Machine-learning estimates (not calculations)

Within ML-r²SCAN+rVV10, Rh(001) on Sc2O3(110) (bixbyite structure) (remark: this method failed a lab check) is found to have a separation work of 1.7 J m⁻².

Within ML-r²SCAN+rVV10, a film of Co(0001) on B-terminated NbB$_2$(0001) (aluminium diboride structure) (remark: this method failed a lab check) is found to have a separation work of 4.4 J m⁻².

a film of Cd(0001) on Mg$_2$SiO$_4$(100) (olivine structure) was studied in ML-r²SCAN+rVV10 (remark: this method failed a lab check), where its separation work equals 0.7 J m⁻².

Within ML-r²SCAN+rVV10, a film of V(110) on Ga$_2$O$_3$(010) (β-gallia structure) (remark: this method failed a lab check) is found to have a separation work of 3.8 J m⁻².

Within ML-r²SCAN+rVV10, a film of Au(111) on Ti-terminated Ti$_2$AlN(0001) (211 MAX structure) (remark: this method failed a lab check) is found to have a separation work of 4.5 J m⁻².

Within ML-r²SCAN+rVV10, Zn(0001) on Ti-ended PbTiO3(100) (tetragonal perovskite structure) (remark: this method failed a lab check) is found to have a separation work of 0.7 J m⁻².

Within ML-r²SCAN+rVV10, Cr(110) on LiAlO2(100) (γ-LiAlO2 structure) (remark: this method failed a lab check) is found to have a separation work of 0.9 J m⁻².

Within ML-r²SCAN+rVV10, a film of Pb(111) on MoB(112) (α-MoB structure) (remark: this method failed a lab check) is found to have a separation work of 1.7 J m⁻².

Within ML-r²SCAN+rVV10, Sb(0001) on V2C(110) (ζ-Fe2N structure) (remark: this method failed a lab check) is found to have a separation work of 2.3 J m⁻².

a film of Pt(001) on Ca-terminated CaZrO$_3$(010) (orthorhombic perovskite structure) was studied in ML-r²SCAN+rVV10 (remark: this method failed a lab check), where its separation work equals 1.5 J m⁻².

a film of Cu$_3$Au(111) on Y$_2$SiO$_5$(001) (X2 oxyorthosilicate structure) was studied in ML-r²SCAN+rVV10 (remark: this method failed a lab check), where its separation work equals 0.9 J m⁻².

Within ML-r²SCAN+rVV10, a film of Fe(110) on SiC(110) (zinc blende structure) (remark: this method failed a lab check) is found to have a separation work of 3.8 J m⁻².

Within ML-r²SCAN+rVV10, a film of Os(0001) on TiSi-terminated Ti$_5$Si$_3$(0001) (Mn5Si3 structure) (remark: this method failed a lab check) is found to have a separation work of 4.7 J m⁻².

Within ML-r²SCAN+rVV10, a film of TiN(001) on SrO-terminated SrTiO$_3$(001) (cubic perovskite structure) (remark: this method failed a lab check) is found to have a separation work of 0.8 J m⁻².

NiAl(110) on C-ended Ti3AlC(001) (antiperovskite structure) was studied in ML-r²SCAN+rVV10 (remark: this method failed a lab check), where its separation work equals 3.0 J m⁻².

a film of Au(001) on MgGa$_2$O$_4$(001) (spinel structure) was studied in ML-r²SCAN+rVV10 (remark: this method failed a lab check), where its separation work equals 0.8 J m⁻².